According to ML-r2SCAN+rVV10, glassy GeO<sub>2</sub>-MgO (molar ratio 84:16) (remark: a learned potential made the glass) has a ΔE<sub>f</sub> of -1.9 eV atom⁻¹.
According to ML-r2SCAN+rVV10, tetragonal PdZn<sub>2</sub>Br<sub>4</sub>Cl<sub>2</sub> (I4/mmm) (300 K) has an isotopically pure κ<sub>ph</sub> of 1.0 W/m-K.
According to ML-r2SCAN+U, trigonal VCrInCl<sub>6</sub> (P312) has a conduction-band effective mass of 4 m_0.
At the ML-DFT-r2SCAN level, a (101)-oriented surface of orthorhombic Ti<sub>2</sub>Rb<sub>2</sub>O<sub>5</sub> (Pnma) shows a specific surface energy of 0.5 J m⁻².
At the ML-DFT-HSE06 level, glassy Te<sub>58</sub>As<sub>22</sub>Se<sub>20</sub> (remark: a learned potential made the glass) shows a predicted bandgap energy with band tails omitted of 1.4 eV.
At the ML-DFT-r2SCAN level, tetragonal Cu<sub>6</sub>Ti<sub>3</sub>Rb<sub>4</sub>K<sub>2</sub>O<sub>24</sub> (P4bm) shows a G of 29 GPa.
According to ML-DFT-r2SCAN, a PdGa/indium phosphide (001) Schottky contact has an energy per unit interface area of 0.9 J m⁻².
At the ML-DFT-r2SCAN level, hexagonal Zn<sub>3</sub>AuY<sub>8</sub> (P6<sub>3</sub>mc) shows a predicted E<sub>g</sub> of 0.0 eV.
According to ML-DFT-r2SCAN, CsHf2Nb3O12 (R-3c) has an ε<sub>∞</sub> (r2SCAN) of 3.7.
At the ML-HSE06 + SOC level, the gallium arsenide/Zn<sub>0.6875</sub>Cd<sub>0.3125</sub>S<sub>0.4375</sub>Se<sub>0.5625</sub> heterojunction on a (001) In<sub>0.375</sub>Al<sub>0.625</sub>As substrate (remark: this method failed a lab check) shows an electron barrier from GaAs into Zn<sub>0.6875</sub>Cd<sub>0.3125</sub>S<sub>0.4375</sub>Se<sub>0.5625</sub> of 0.1 eV.
According to ML-HSE06 + SOC, AlP0.75Sb0.25/InAs on In0.25Al0.75Sb(001) (remark: this method failed a lab check) has an electron barrier from AlP<sub>0.75</sub>Sb<sub>0.25</sub> into InAs of -0.5 eV.
At the ML-r2SCAN+rVV10 level, I-42d ZnSiAs2(100) on P4/nmm ThOS(001) (remark: this method failed a lab check) shows an ideal work of separation (W<sub>sep</sub>) of 0.4 J m⁻².
At the ML-DFT-r2SCAN level, a dilute Sc solute in Cr (Im-3m) shows an enthalpy of solution from the pure element of 1.5 eV.
At the ML-r2SCAN with HSE06 band edges level, V<sub>Hf</sub> in monoclinic HfPb<sub>3</sub>Ge<sub>2</sub>O<sub>9</sub> (Cm) (at the defect's most favorable μ limit) (remark: further charges may be stable) shows a defect formation enthalpy with the Fermi energy at midgap of 1.0 eV.
According to ML-DFT-r2SCAN, NiRu3Si4 (P21/m) has an α<sub>V</sub>/3 at 300 K of 8 ppm/°C.
According to ML-r2SCAN+rVV10, glassy Si<sub>0.78</sub>B<sub>0.13</sub>Ca<sub>0.09</sub>O<sub>1.06</sub>N<sub>0.52</sub> (remark: a learned potential made the glass) has a Young's modulus (Y) of 102 GPa.